Formula  Theory  Remark  Young modulus [GPa]
amorphous Sb47Ag18Se26S9  ML-r2SCAN+rVV10  a learned potential made the glass  31.0
88.9BaO–11.1Al2O3 glass (mol%)  ML-r2SCAN+rVV10  a learned potential made the glass  44.1
Ge28Si21Te20Se31 glass  ML-r2SCAN+rVV10  a learned potential made the glass  26.8
amorphous Ag37As23Se40  ML-r2SCAN+rVV10  a learned potential made the glass  32.8
Fe44Ni41Ta15 glass  ML-r2SCAN  a learned potential made the glass; the modulus is about 15% above a fully relaxed glass's  144
amorphous Al44Si33In23 oxide  ML-r2SCAN+rVV10  a learned potential made the glass  104
amorphous Zr50N33C17 at 3.109 g/cm³  ML-r2SCAN+rVV10  a learned potential made the glass  270
amorphous Zn55Sb45 oxide  ML-r2SCAN+rVV10  a learned potential made the glass  92
Al0.4Si0.34Sr0.16Hf0.1O1.152N0.325 glass  ML-r2SCAN+rVV10  a learned potential made the glass  113
78ZnO–22ZrO2 glass (mol%)  ML-r2SCAN+rVV10  a learned potential made the glass  99
Ag16Zr10Se74 glass  ML-r2SCAN+rVV10  a learned potential made the glass  26.0
Si0.91Y0.09O0.584N0.914 glass  ML-r2SCAN+rVV10  a learned potential made the glass  174
H58Si27C15 glass (1.973 g/cm3)  ML-r2SCAN+rVV10  a learned potential made the glass  69
amorphous Fe43B30Ta19Ga8  ML-r2SCAN  a learned potential made the glass; the modulus is about 15% above a fully relaxed glass's  191
amorphous Zn63W16Ta13Ge8 oxide  ML-r2SCAN+rVV10  a learned potential made the glass  74
amorphous Si5Se89S6  ML-r2SCAN+rVV10  a learned potential made the glass  11.3
ZrLaOxNy glass (Zr:La = 89:11, O:N = 76:24)  ML-r2SCAN+rVV10  a learned potential made the glass  136
54ZrO2–31MgO–14.9P2O5 glass (mol%)  ML-r2SCAN+rVV10  a learned potential made the glass  104
Si0.78Zr0.22O0.8N0.8 glass  ML-r2SCAN+rVV10  a learned potential made the glass  147
Sb7As8Se29Te56 glass  ML-r2SCAN+rVV10  a learned potential made the glass  18.2
amorphous Zr91Lu9 oxynitride with 24% N  ML-r2SCAN+rVV10  a learned potential made the glass  144
Ge0.72Si0.28O0.8N0.8 glass  ML-r2SCAN+rVV10  a learned potential made the glass  114
amorphous Sb36Se39Te25  ML-r2SCAN+rVV10  a learned potential made the glass  19.9
AlCaOxNy glass (Al:Ca = 73:27, O:N = 61:39)  ML-r2SCAN+rVV10  a learned potential made the glass  141